Estimated by a model fitted to DFT

crystal  functional  remark  ideal work of separation [J/m2]
Im-3m K(110) on Pa-3 PdAs2(110)  surrogate r2SCAN+rVV10  -  1.22
TiIr3(110) on a BeO(10-10) substrate  surrogate r2SCAN+rVV10  this method failed a lab check: work of separation  1.16
LaRh(001) on an AgLaOS(001) substrate  surrogate r2SCAN+rVV10  this method failed a lab check: work of separation  2.25
Cs2O(0001) on a GaSb(110) substrate  surrogate r2SCAN+rVV10  -  0.28